These calculated values have been blurred a little, so none is exact

monoclinic ZrO2 (P21/c), Si on Zr's site next to Ti on Zr's site by approximate HSE06 (remark: the host may rearrange around Si_Zr–Ti_Zr(+2)) => binding energy (positive if they attract) (Si_Zr(+1) + Ti_Zr(+1) → Si_Zr–Ti_Zr(+2)) 0.19 eV
m-HfO2, substitutional Nb impurity at the Hf site complexed with a substitutional Sr impurity at the Hf site (Nb_Hf–Sr_Hf) by approximate HSE06 => binding energy (positive if they attract) (Nb_Hf(-1) + Sr_Hf(-2) → Nb_Hf–Sr_Hf(-3)) -0.42 eV